Machine-learning estimates for real and hypothetical materials (not calculations).

Bi [C2/m], dilute Cr solute; ML-r2SCAN+rVV10; solution energy relative to the elemental solute: 1.31 eV
hafnium [P6_3/mmc], dilute limit of Te doping; ML-r²SCAN; solution energy relative to the elemental solute: -0.29 eV
manganese [Pm-3n], dilute limit of Cu doping; ML-r²SCAN; solution energy relative to the elemental solute: 0.08 eV